Estimated by a model fitted to DFT

crystal	space group	system	functional	remark	(-/0) defect level below the bottom of the conduction band [eV]
4H-carborundum	P63mc	complex of Cl on the C site and N on the Si site	ML-estimated HSE06	shallow levels aren't counted	0.15